Estimates, from a fitted model

# ML-estimated static dielectric constant; ML-estimated formation enthalpy per atom [eV/atom]; ML-estimated melting point [K]; ML-estimated bulk modulus [GPa]; ML-estimated total thermal conductivity [W/(m K)]
BiRhO3: 29.6, -1.12, 1418, 164, 3.80
Mg0.6Zn0.4O: 12.6, -2.59, 2150, 160, 6.8
AlMoAsO7: 7.5, -2.09, 1068, 40.4, 3.68
Pb0.6Cd0.4F2: 20.9, -2.37, 1039, 68, 1.05
Hg12VBrCl2O6: 15.9, -0.65, 807, 49.7, 0.57
Cr4Cu3As6O24: 8.5, -1.60, 1360, 85, 3.89
Mg2Ir0.56Ti0.44O4: 11.5, -2.60, 1895, 151, 3.67
Zr0.88In0.12O1.9259: 26.6, -3.59, 2255, 185, 3.27
EuTiSbO6: 22.4, -2.82, 1883, 156, 5.2
Cd3ZrGe2S9: 13.6, -0.84, 1175, 40.6, 0.93
NaTaZnO4: 14.0, -2.56, 1480, 100, 2.14
ZrCrSeO7: 10.4, -2.09, 1528, 86, 3.85
Ca2Bi2Se3O2: 57, -1.58, 1300, 48.3, 1.15
W0.03Mo1.97AgBiO8: 27.8, -1.63, 1095, 82, 1.11
Cs4NiCl6: 5.5, -1.90, 825, 15.0, 0.55
Na4SO5: 7.0, -2.00, 1064, 47.0, 2.38
Co0.32Mg0.68O: 10.8, -2.51, 2229, 161, 9.1
MnFeBi2O6: 42.9, -1.57, 1338, 96, 2.08
BaHf0.59Ti0.41O3: 58, -3.60, 2590, 156, 4.49
BaTi2PbO6: 327, -2.99, 1627, 101, 2.29
FeHfO3: 19.4, -2.83, 2035, 173, 3.65
CsTi3NbGe3O15: 23.1, -2.63, 1566, 93, 1.77
Mg2.94Co0.06As2O8: 6.9, -2.35, 1636, 95, 4.24
YbTiNbO6: 27.2, -3.36, 2164, 164, 2.93